At the ML model of a learned potential level, amorphous germanium aluminum magnesium oxynitride (Ge0.8Al0.16Mg0.04O0.96N0.614) shows a density of 3.8 g/cm³.